formula & method & remark & ΔE_form [eV atom⁻¹] \\
\hline
melt-quenched amorphous Ga₀.₁₁Ge₀.₁₅Sb₀.₀₇Te₀.₆₇ & ML-r²SCAN+D3 & a learned potential made the glass & -0.04 \\